# Learned estimates of DFT results (not simulated directly)

When an Al dopant on a Sn site (Al_Sn) in HfSnO4 [Cmmm, #65] is calculated with ML-r2SCAN with HSE06 band edges (remark: further charges may be stable), the E(0/-) - E_VBM is 1.0 eV. We ran ML-HSE06 on the (001) surface of Al2GeO5 [Pnma] (from the bulk band edges) and found that its IP is 9.8 eV. We ran ML-r2SCAN on YRu3B2 [P6/mmm] and found that its average linear thermal expansion coefficient at 300 K is 8 10⁻⁶/K. We ran ML-r2SCAN on YPdAl6 [P4/mmm, #123] and found that its estimated band gap Eg is 0.0 eV. When the ZnO(10-10)/PtSn interface is calculated with ML-r2SCAN with HSE06 band edges (remark: this method failed a lab check), the Schottky barrier to the conduction band is 0.1 eV. When NiPdPtZn [I-4m2, #119] is calculated with ML-r2SCAN, the bare plasma frequency ωpl is 5.4 eV. When the NaCl(110) [Fm-3m]/MgSe(100) [Fm-3m] interface is calculated with ML-r2SCAN+rVV10 with HSE06 band edges, the valence band offset ΔEv (positive if lower in MgSe) is -3.2 eV. When Rb5Li6B11O22 [C2] is calculated with ML-r2SCAN, the formation energy per atom is -2.5 eV/atom. We ran ML-r2SCAN on CdBe2Se3 [Fdd2, #43] and found that its clamped-ion permittivity ε∞ computed with the r2SCAN functional is 6.0. When N on O's site in La2Mn2O7 [Fd-3m] is calculated with ML-r2SCAN with HSE06 band edges (remark: further charges may be stable), the E(+/0) - E_VBM is 1.1 eV. We ran ML-r2SCAN on the HfO2–Au3Pt interface (remark: a learned potential made the glass; this method failed a lab check) and found that its Φm,eff is 5.0 eV. When amorphous Cu50K36Sr14 oxide is calculated with ML-r2SCAN+rVV10 (remark: a learned potential made the glass), the modulus of elasticity in tension is 37 GPa. We ran ML-HSE06 on NiZr2S4 [Cm, #8] and found that its estimated band gap Eg is 0.7 eV. When Ce7Ta6C6P [R-3m, #166] is calculated with ML-r2SCAN, quasi-harmonic to first order, the r2SCAN-calculated average linear thermal expansivity at T = 300 K is 6 10⁻⁶/K. When the Sb(01-12)–single-layer α-In2Se3 (octahedral In down) interface is calculated with ML-r2SCAN+rVV10 with HSE06 band edges (remark: this method failed a lab check), the Schottky barrier to the conduction band is -0.4 eV. When amorphous SiO2/HfO2 with a mixed-oxide dipole layer (50% Cs, 50% Y) is calculated with ML-r2SCAN (remark: a learned potential made the glass; this method failed a lab check; the HfO2 is largely crystalline), the Vt shift is -1.21 V. When Ba2Pu2Cu2Se3S3 [Cm, #8] is calculated with ML-r2SCAN+rVV10, the effective hole mass is 1.9 m₀. We ran ML-HSE06 on Sc0.52Si0.43La0.05O0.91N0.54 glass (remark: a learned potential made the glass) and found that its estimated Eg including tail states is 4.1 eV. We ran ML-r2SCAN+U on CuNiPbF8 [P63/mmc] (remark: without LO-TO splitting) and found that its highest Γ-point phonon frequency is 547 1/cm. When the Pr2O3(0001) [P-3m1]/SrMg2As2(0001) [P-3m1] interface, coincidence cell 4 is calculated with ML-r2SCAN+rVV10 (remark: this method failed a lab check), the interfacial work of separation is 1.0 J/m^2. When IrAg(221) surface [Pm-3m, #221] is calculated with ML-r2SCAN, the surface formation energy is 1.4 J/m^2. We ran ML-HSE06 + spin-orbit coupling on GeSn (Sn content 12.5%)/InGaAs (In content 18.75%), pseudomorphic on Si0.375Ge0.625(001) (remark: this method failed a lab check) and found that its valence band offset ΔEv (positive if lower in In0.1875Ga0.8125As) is 0.8 eV. We ran ML-HSE06 on Na2In2SiSn5As2N8 [I-4] and found that its estimated band gap Eg is 0.8 eV. We ran ML-r2SCAN on Gd2Ge2O7 [C2/m, #12] and found that its effective hole mass is 4 m₀. We ran ML-r2SCAN on SrCu2Be [R-3m, #166] and found that its estimated band gap Eg is 0.0 eV. We ran ML-r2SCAN on the Al2O3–crystalline PtAlN2 interface, interfacial oxygen 4.5 nm⁻² (remark: a learned potential made the glass) and found that its ideal work of separation with unrelaxed surfaces is 3.3 J/m^2. When FrAuGeS3 [C2/m] is calculated with ML-r2SCAN+rVV10, the effective mass of electrons is 0.6 m₀. We ran ML-r2SCANh on CaSnO3 [R3c] and found that its formation energy per atom is -2.5 eV/atom. We ran an ML model of a dielectric-dependent hybrid + spin-orbit coupling on CaSnO3/PbHfO3, pseudomorphic on NaTa0.25Nb0.75O3(001) (remark: this method failed a lab check) and found that its valence band offset ΔEv (positive if lower in PbHfO3) is -1.6 eV. We ran ML-HSE06 on TiO2-SiO2 glass (molar ratio 63:37) (remark: a learned potential made the glass) and found that its estimated Eg including tail states is 4.2 eV. We ran ML-r2SCAN+rVV10 on the (100) surface of Sb2TeSe2 [Pnma] and found that its IP is 5.1 eV. We ran ML-r2SCAN, quasi-harmonic to first order on NbTiGe [Pnma, #62] and found that its r2SCAN-calculated average linear thermal expansivity at T = 300 K is 7 10⁻⁶/K.